Surrogate-model predictions

monoclinic ZrO2, single As atom replacing Zr and Be at an interstitial site on neighbouring sites | ML-predicted HSE06 (remark: shallow levels aren't counted) | transition level above valence band (-1/-3): 4.78 eV
Hf0.5Zr0.5O2 in hafnia's polar orthorhombic form, with Hf and Zr in alternate (001) planes, Ta on Hf's site next to Ta on Hf's site | surrogate HSE06 (remark: shallow levels aren't counted) | transition level above valence band (+2/+1): 4.49 eV
wurtzite AlN, first-neighbour pair formed by Na at an interstitial site and Ti substituting for Al | ML-HSE06 (remark: shallow levels aren't counted) | location of ε(0/-1) above the valence band edge: 5.52 eV
diamond cubic Si in Fd-3m, S_Si-Co_i complex | ML-predicted HSE06 (remark: shallow levels aren't counted) | ε(+1/0) above the valence band maximum: 1.01 eV
fluorite CeO2, tantalum on the cerium site paired with tellurium substituting for oxygen | ML-HSE06 (remark: shallow levels aren't counted) | +7/+5 level relative to the VBM: 0.65 eV
polar orthorhombic HfO2, substitutional Re on the Hf site as a nearest neighbour of the Mn interstitial | ML-HSE06 (remark: shallow levels aren't counted) | location of ε(-2/-3) above the valence band edge: 5.13 eV
wurtzite ZnO, nearest-neighbor pair of nitrogen replacing an oxygen atom and a boron atom occupying a zinc site | ML-estimated HSE06 (remark: shallow levels aren't counted) | thermodynamic charge transition level (+4/+3) from the valence band: 0.41 eV
zinc-blende GaAs, Ag substituting for Ga and the Ga monovacancy side by side | ML-estimated HSE06 (remark: shallow levels aren't counted) | -2/-3 level, VBM-referenced: 0.79 eV